Properties predicted by machine learning for possibly hypothetical materials (not first-principles results)

Calculations on Zr on La's site in CaLa2PtO5 in P4/mbm (in the growth that favours it most) with ML-r2SCAN with HSE06 band edges (remark: further charges may be stable) yield a formation energy with Fermi level in mid gap of 2.61 eV.